Machine-learning estimates for possibly hypothetical materials (not first-principles results)

At the ML-r²SCAN+rVV10 with HSE06 band edges level, a Zr substitutional on Te in trigonal Ba2CaTe3 (space group P-3m1) (at the defect's most favorable μ limit) (remark: further charges may be stable) shows a formation energy with the Fermi level at midgap of 2.28 eV.

According to ML-r²SCAN+rVV10, monolayer ZrSe3 on Cd(0001) has an unrelaxed interfacial cleavage energy of 0.80 J m⁻².

According to ML-G0W0 with spin-orbit coupling, monoclinic In31ZrTe16S32 (space group Cm) has an estimated Eg of 1.31 eV.

According to ML-r2SCAN, a (100)-oriented surface of monoclinic Co3RuSb8 (space group P2/m) has a workfunction of 4.69 eV.

According to ML-r²SCAN with HSE06 band edges, the V5Si3–SiGe (001) interface (remark: this method failed a lab check) has an n-type SBH of 0.68 eV.

At the ML-r2SCAN level, a (001)-oriented surface of orthorhombic Y2WO6 (space group P212121) (from the bulk band edges) shows an ionisation energy of 7.66 eV.

According to ML-r2SCAN, Gd2CF2 (space group P-3m1) (at 300 K) has an isotopically pure lattice thermal conductivity of 6.0 W m-1 K-1.

At the ML-r²SCAN+rVV10 level, the NbBr3 bilayer (remark: this method failed a lab check) shows an interfacial work of separation of 0.215 J m⁻².

At the ML-r²SCAN+rVV10 level, I4/mmm Ba2HfS4 (001) covered by P6/mmm YSi2 (10-11) (remark: this method failed a lab check) shows a separation work of 0.68 J m⁻².

At the ML-r²SCAN+rVV10 level, a (10-10)-oriented surface of trigonal Pt2SnVSe6 (space group P3m1) shows an E_surf of 0.67 J m⁻².

According to ML-HSE06, orthorhombic SnO(SeO4) (space group Pnma) has a static relative permittivity of 7.7.

According to ML-r²SCAN+rVV10 with HSE06 band edges, I on Te's site in YCuTe2 (space group P3m1) (remark: further charges may be stable) has a (+/0) charge transition level above the VBM of 1.10 eV.

At the ML-r²SCAN+rVV10 level, P63/mmc InGaO3 (0001) covered by Fddd TiSi2 (010) (remark: this method failed a lab check) shows a separation work of 2.07 J m⁻².

According to ML-r2SCAN, the (101) surface of MnTi3 (space group I4/mmm) has an E_surf of 2.11 J m⁻².

At the ML-r2SCAN level, tetragonal Ba5SnTe2 (space group I4/mmm) shows an estimated Eg of 0.00 eV.

According to ML-HSE06 + SOC, the Al0.0625Ga0.9375As0.1875Sb0.8125–InAlP (In fraction 0.3125) heterointerface, strained to GaAs (001) (remark: this method failed a lab check) has a valence band offset ΔEv (positive if lower in the second layer) of 1.75 eV.

At the ML-r²SCAN+rVV10 with HSE06 band edges level, monolayer InSe on Ga(010) (remark: this method failed a lab check) shows an n-type SBH of 0.28 eV.

At the ML-HSE06 + SOC level, the GaSb–In0.125Ga0.875As0.1875Sb0.8125 heterointerface, strained to GaSb (110) (remark: this method failed a lab check) shows a valence band offset ΔEv (positive if lower in the second layer) of 0.06 eV.

According to ML-r²SCAN with HSE06's shift, non-crystalline TaAlBiWOx (Ta:Al:Bi:W = 78:9:9:4) (remark: a learned potential made the glass; this method failed a lab check) has an estimated Tauc gap energy ET of 4.46 eV.

At the ML-r2SCAN level, BiSnPaO6 (space group P312) shows an estimated Eg of 2.67 eV.

At the ML-r²SCAN+rVV10 level, amorphous Sb25Ge4S71 (remark: a learned potential made the glass) shows a density (d) of 3.43 g/cm3.

At the ML-r²SCAN+rVV10 with HSE06 band edges level, Ga on Sb's site in Sb2Te3 (space group C2/m) (in the growth that favours it most) (remark: further charges may be stable) shows a formation energy with the Fermi level at midgap of 0.34 eV.

At the ML-r²SCAN+rVV10 level, the CuC2S2O6F6 bilayer (remark: this method failed a lab check) shows an interfacial work of separation of 0.162 J m⁻².

At the ML-r²SCAN+rVV10 level, R-3c Ni3C (11-23) covered by Im-3m Mo (110) (remark: this method failed a lab check) shows a separation work of 5.10 J m⁻².